Within ML-DFT (r2SCAN), the (2 0 1) facet of tetragonal ordered Hf0.75Ti0.25SiO4 (P-4m2, #115) (from the bulk band edges) is found to have an electron affinity of 4.36 eV. The (11-20) facet of rhombohedral ordered Ga0.5Al0.5Sb (R3m, #160) (from the bulk band edges) was studied in ML-hybrid DFT (HSE06), where its electron affinity equals 3.95 eV. The (100) surface of YAlSb2 (P-4m2) (from the bulk band edges) was studied in ML-r2SCAN+rVV10, where its electron affinity equals 3.99 eV. The (0 1 1) facet of triclinic C7H6AgMo2N4O7 (P-1, #2) (from the bulk band edges) was studied in ML-hybrid DFT (HSE06), where its electron affinity equals 4.38 eV. Within ML-hybrid DFT (HSE06), the (1 0 -2) facet of triclinic NiNdSN (P1, #1) (from the bulk band edges) (remark: 4f levels left out) is found to have an electron affinity of 3.23 eV. Within ML-hybrid DFT (HSE06), the (11-20) surface of Sr4OBr6 (P63mc) (from the bulk band edges) is found to have an electron affinity of 1.37 eV. Within ML-hybrid DFT (HSE06), the (1 0 0) facet of tetragonal BaHfN2 (P4/nmm, #129) (from the bulk band edges) is found to have an electron affinity of 0.92 eV. The (01-12) facet of rhombohedral Sr3N2 (R-3c, #167) (from the bulk band edges) was studied in ML-DFT (r2SCAN), where its electron affinity equals 1.86 eV.